Machine-learning estimates for possibly hypothetical materials (not calculations).

* interface of KTaO$_3$ with NaSbO$_3$ (substrate: GdScO$_3$(001)): an ML model of a dielectric-dependent hybrid + spin-orbit coupling (remark: this method failed a lab check) electron barrier from the first layer into the second -1.22 eV
* non-crystalline La$_{0.61}$Si$_{0.39}$O$_{1.11}$N$_{0.39}$: an ML model of a learned potential density 5.20 g/cm³
* amorphous Hf43Sb27Se30: ML-r²SCAN (remark: a learned potential made the glass) static dielectric constant 20.4
* amorphous SiO$_2$/HfO$_2$ with a mixed-oxide dipole layer (50% Rb, 50% Lu, 10.9×10¹⁴ cations/cm²): ML-r²SCAN (remark: a learned potential made the glass; this method failed a lab check; the HfO2 is largely crystalline) threshold shift -1.144 V
* non-crystalline Si$_{0.49}$Y$_{0.42}$Ti$_{0.09}$O$_{1.634}$N$_{0.104}$: an ML model of a learned potential density 3.73 g/cm³
* ZrCuSn (P6$_3$/mmc, no. 194): ML-r²SCAN plasma frequency 3.08 eV
* AlAg$_5$Bi$_3$Pd$_2$S$_{16}$ (Cmmm, no. 65): ML-r²SCAN shear modulus 22.7 GPa
* Ni$_3$Ir$_2$P$_3$ (I4/mmm, no. 139): ML-r²SCAN formation energy -0.44 eV per atom
* Ra2Sr5Mn3F20 (I4/mcm): ML-r²SCAN electronic permittivity 2.33
* Hg$_3$CdS$_4$ (Pmn2$_1$, no. 31), substitutional Cu impurity at the Cd site (CuCd), defect formation energy minimized over growth conditions: ML-r2SCAN+rVV10 with HSE06 band edges (remark: further charges may be stable) formation energy with Fermi level in mid gap 0.44 eV
* Y$_3$AuGa (Cmcm, no. 63): ML-r²SCAN formation energy -0.65 eV per atom
* NaInMo$_2$O$_8$ (P2/c, no. 13): ML-r²SCAN electronic permittivity 4.24
* interface of In$_{0.375}$Ga$_{0.625}$As with Ge (substrate: GaAs(001)): ML-HSE06 + spin-orbit coupling (remark: this method failed a lab check) hole barrier from the first layer into the second -0.39 eV
* non-crystalline 79.5SiO$_2$·14.5La$_2$O$_3$·6Y$_2$O$_3$: an ML model of a learned potential density 3.59 g/cm³
* YbLa$_2$ (P6$_3$/mmc, no. 194): ML-HSE estimated band gap 0.00 eV
* P2O3 (P21/c), (001) surface, from the bulk band edges: ML-HSE ionization potential 6.78 eV
* Li2PtMoO6 (R3): ML-r2SCAN+U shear modulus 65 GPa
* Zn$_4$SiAsS$_4$ (P31m, no. 157): ML-HSE estimated band gap 0.80 eV
* Hf$_3$Cr$_8$N$_4$ (P4/mmm, no. 123): ML-r²SCAN formation energy -0.75 eV per atom
* monolayer Sb$_2$Te$_3$ in contact with NiTe$_2$: ML-r2SCAN+rVV10 unrelaxed work of separation 0.31 J/m²
* Cu$_{14}$Ni$_7$P$_2$Au (Fm$\bar{3}$m, no. 225): ML-HSE06+D3 formation energy -0.11 eV per atom
* Os(0001)/Li$_2$CO$_3$(001) (zabuyelite structure) stack: ML-r2SCAN+rVV10 with HSE06 band edges electron barrier 4.59 eV
* non-crystalline Mg$_{0.68}$Y$_{0.21}$Sc$_{0.11}$O$_{0.654}$N$_{0.337}$: ML-r²SCAN (remark: a learned potential made the glass) estimated gap with tail states 2.34 eV
* Fe$_4$Ta$_2$O$_9$(111) surface (P$\bar{1}$, no. 2), from the bulk band edges: ML-HSE ionization potential 5.21 eV